# Predictions of a model fitted to DFT for materials that may not exist

Formula, Symmetry, Case, Theory, Remark, Result
In8Mn3La2Ca3O24, Im-3, -, ML-r2SCAN+U, -, predicted band gap 2.12 eV
TaN(10-10) [P-62m] on a Ba3MgNb2O9(01-11) [P-3m1] substrate, -, -, ML-r2SCAN+rVV10 with HSE06 band edges, this method failed a lab check, Schottky barrier to the conduction band 0.40 eV
ordered Sr0.5Ca0.5SnO3, R3, "(01-12) face, from the bulk band edges", ML-r²SCAN, -, E_vac − E_VBM 5.71 eV
Pb2NbO2(SeO3)2Cl, P21, "S on Cl's site, in the growth that favours it most", ML-r2SCAN with HSE06 band edges, further charges may be stable, midgap formation energy 3.96 eV